These calculated values have been blurred a little, so none is exact.

If you need the E$_{c}$(GaSb) - E$_{c}$(AlAs$_{0.1875}$Sb$_{0.8125}$) for AlAs$_{0.1875}$Sb$_{0.8125}$/GaSb on InAs(001), approximate HSE06 + spin-orbit coupling gives about -0.24 eV.
Approximate HSE06 + spin-orbit coupling E$_{c}$(InAs$_{0.25}$P$_{0.75}$) - E$_{c}$(InAs$_{0.4375}$P$_{0.5625}$) for InAs$_{0.4375}$P$_{0.5625}$/InAs$_{0.25}$P$_{0.75}$ on InP(001): about -0.4 eV.
What does approximate dielectric-dependent hybrid + spin-orbit coupling give for the E$_{c}$(KTa$_{0.5}$Nb$_{0.5}$O$_{3}$) - E$_{c}$(PbHfO$_{3}$) of PbHfO3/KTa0.5Nb0.5O3 on KTa0.5Nb0.5O3(001) (remark: this method failed a lab check: barrier for electrons)? about -0.61 eV.
As for In0.1875Ga0.8125Sb/In0.9375Al0.0625As on GaSb(001), the E$_{c}$(In$_{0.9375}$Al$_{0.0625}$As) - E$_{c}$(In$_{0.1875}$Ga$_{0.8125}$Sb) with approximate HSE06 + spin-orbit coupling comes out at about -0.63 eV.
Q: What is the approximate HSE06 + spin-orbit coupling E$_{c}$(InAs$_{0.75}$Sb$_{0.25}$) - E$_{c}$(GaSb) for GaSb/InAs0.75Sb0.25 on GaSb(110)? A: about -0.92 eV.
For the E$_{c}$(ZnO) - E$_{c}$(Mg$_{0.375}$Cd$_{0.1875}$Zn$_{0.4375}$O) for Mg0.375Cd0.1875Zn0.4375O/ZnO on ZnO(10−10), the approximate HSE06 + spin-orbit coupling value is -0.17 eV.
When In0.5625Ga0.4375P/GaAs0.4375P0.5625 on GaAs(001) is treated with approximate HSE06 + spin-orbit coupling, the E$_{c}$(GaAs$_{0.4375}$P$_{0.5625}$) - E$_{c}$(In$_{0.5625}$Ga$_{0.4375}$P) is about 0.1 eV.
Modelling Sr$_{0.5}$Pb$_{0.5}$ZrO$_{3}$/PbHfO$_{3}$ on Sr$_{0.5}$Pb$_{0.5}$ZrO$_{3}$(001) (remark: this method failed a lab check: barrier for electrons) with approximate dielectric-dependent hybrid + spin-orbit coupling, one finds that the E$_{c}$(PbHfO$_{3}$) - E$_{c}$(Sr$_{0.5}$Pb$_{0.5}$ZrO$_{3}$) is -0.81 eV.
The table lists the approximate HSE06 + spin-orbit coupling E$_{c}$(In$_{0.125}$Ga$_{0.875}$As) - E$_{c}$(GaAs) for GaAs/In$_{0.125}$Ga$_{0.875}$As on GaAs(001) as about -0.3 eV.
Our approximate HSE06 + spin-orbit coupling estimate of the E$_{c}$(InP) - E$_{c}$(In$_{0.4375}$Ga$_{0.5625}$As$_{0.3125}$P$_{0.6875}$) for In0.4375Ga0.5625As0.3125P0.6875/InP on InP(001) is about -0.09 eV.
Within approximate dielectric-dependent hybrid + spin-orbit coupling, the E$_{c}$(KNbO$_{3}$) - E$_{c}$(NaTaO$_{3}$) for NaTaO$_{3}$/KNbO$_{3}$ on NaTaO$_{3}$(001) (remark: this method failed a lab check: barrier for electrons) comes to -1.08 eV.
Approximate dielectric-dependent hybrid + spin-orbit coupling | LaAl0.25Lu0.75O3/Ba0.5Pb0.5HfO3 on LaInO3(001) (remark: this method failed a lab check: barrier for electrons) | E$_{c}$(Ba$_{0.5}$Pb$_{0.5}$HfO$_{3}$) - E$_{c}$(LaAl$_{0.25}$Lu$_{0.75}$O$_{3}$) | -1.92 eV
For Cd$_{0.9375}$Mg$_{0.0625}$Se/ZnTe on ZnTe(001), we find the approximate HSE06 + spin-orbit coupling E$_{c}$(ZnTe) - E$_{c}$(Cd$_{0.9375}$Mg$_{0.0625}$Se) to be about 1.2 eV.
The approximate HSE06 + spin-orbit coupling E$_{c}$(MgS$_{0.5}$Te$_{0.5}$) - E$_{c}$(ZnS$_{0.0625}$Te$_{0.9375}$) for ZnS$_{0.0625}$Te$_{0.9375}$/MgS$_{0.5}$Te$_{0.5}$ on ZnTe(001) is about 0.2 eV.
The approximate dielectric-dependent hybrid + spin-orbit coupling prediction for the E$_{c}$(BiScO$_{3}$) - E$_{c}$(Sr$_{0.5}$Pb$_{0.5}$Sn$_{0.5}$Ti$_{0.5}$O$_{3}$) of Sr0.5Pb0.5Sn0.5Ti0.5O3/BiScO3 on PbTiO3(001) (remark: this method failed a lab check: barrier for electrons) is about 0.03 eV.
Approximate HSE06 + spin-orbit coupling E$_{c}$(Zn$_{0.1875}$Cd$_{0.8125}$Te) - E$_{c}$(CdTe) for CdTe/Zn$_{0.1875}$Cd$_{0.8125}$Te on CdTe(001): 0.27 eV.
Q: What is the approximate HSE06 + spin-orbit coupling E$_{c}$(GaP$_{0.625}$Sb$_{0.375}$) - E$_{c}$(Ge$_{0.875}$Sn$_{0.125}$) for Ge$_{0.875}$Sn$_{0.125}$/GaP$_{0.625}$Sb$_{0.375}$ on Ge(110) (remark: this method failed a lab check: barrier for electrons)? A: about 0.4 eV.
